These calculated values have been blurred a little, so none is exact

formula; space group; system; functional; remark; result
wurtzite GaN; -; single F atom replacing N and C at a site normally held by N side by side; approximate HSE06; -; position of the +2/+1 level above the VBM 0.09 eV
monoclinic ZrO2; -; Cl on O's site next to Ta on Zr's site; approximate HSE06; -; transition level above valence band (+2/+1) 3.78 eV
monoclinic HfO2; P21/c; Si on Hf's site next to interstitial N; approximate HSE06; -; +5/+3 level, VBM-referenced -0.2 eV
4H-SiC; -; one F atom in place of a host C atom paired with Sc occupying one Si site at nearest-neighbour distance; approximate HSE06; -; ε(+1/0) above the valence band maximum 1.48 eV
cubic BN; -; O_N substitution; approximate HSE06; -; +1/-1 ionization level above the VBM 5.78 eV
InGaZnO4; P2/m; O vacancy, an ordered alloy; approximate HSE06; -; thermodynamic +2/0 level above the valence band 2.66 eV
α-Al2O3; R-3c; Zr on the Al sublattice with substitutional C on the Al site as its nearest neighbour; approximate HSE06; "C_Al–Zr_Al(-3) has rearranged away from the named sites; the host may rearrange around C_Al–Zr_Al(-3); C_Al–Zr_Al(-4) has rearranged away from the named sites; the host may rearrange around C_Al–Zr_Al(-4)"; -3/-4 ionization level above the VBM 6.04 eV
alpha-quartz SiO2; -; As on Si's site next to Zr on Si's site; approximate HSE06; the host may rearrange around As_Si–Zr_Si(-1); +1/-1 thermodynamic level (from VBM) 4.19 eV